| Compound | Symmetry | System | Method | Remark | Result |
|---|---|---|---|---|---|
| InAlAs (In content 75%)/AlAsSb (Sb content 93.75%) interface, coherently strained to (001)-oriented In$_{0.3125}$Ga$_{0.6875}$Sb | - | - | ML-HSE06 with spin–orbit coupling | this method failed a lab check | conduction band offset E$_c$(AlAs$_{0.0625}$Sb$_{0.9375}$) − E$_c$(In$_{0.75}$Al$_{0.25}$As) 1.11 eV |
| SnHgAg2Te2S2 | No. 1 | (0 1 0)-oriented surface | ML-r2SCAN+rVV10 | - | IP 5.52 eV |
| tetragonal ZrAg$_2$In$_5$ | P4mm | - | ML-r2SCAN meta-GGA | - | estimated energy gap 0.00 eV |
| tetragonal Fe$_7$Al(213) | I4/mmm | - | an ML model of the study of adsorption in HSE06+D4 (starting from r2SCAN's structures) | - | E$_{ads}$ of CO (HSE06+D4) -2.24 eV |
| Fm$\bar{3}$m HfN(100)/I4/mmm Ba$_2$ZrS$_4$(001) interface | - | - | ML-r2SCAN+rVV10 with HSE06 band edges | this method failed a lab check | Schottky barrier to the conduction band -0.79 eV |
| P4$_3$2$_1$2 ZnP$_2$(001)/Fd$\bar{3}$m Si(111) junction, fit 2 | - | - | ML-r2SCAN+rVV10 | this method failed a lab check | work of separation 1.51 J m-2 |
| monoclinic Ti$_2$Cr$_2$C$_3$(20$\bar{1}$) | C2/m | - | ML-RPBE | - | E$_{ads}$(H) from RPBE -0.58 eV |
| monoclinic Y$_6$TlCd$_2$Se$_3$ | C2/m | - | ML-r2SCAN+rVV10 | - | formation energy from the elements -1.19 eV/atom |
| trigonal BaAlPO$_5$(01$\bar{1}$2) | P3$_1$21 | from the bulk band edges | ML-HSE06 hybrid DFT | - | IP 7.84 eV |
| Pmc2$_1$ ScAlN$_2$(010) [wurtzite (10-10)]/F$\bar{4}$3m GaAs(100) heterojunction | - | - | ML-r2SCAN+rVV10 with HSE06 band edges | - | valence band offset E$_v$(ScAlN$_2$) − E$_v$(GaAs) -1.94 eV |
| amorphous Si63Zn24La13 oxide | - | - | ML-r2SCAN meta-GGA | a learned potential made the glass | DC dielectric constant 7.9 |
| rhombohedral Pm$_6$TaGeP$_3$O$_{21}$ | R3c | - | ML-HSE06, on the structure from r2SCAN | - | ε$_∞$ (HSE06) 3.45 |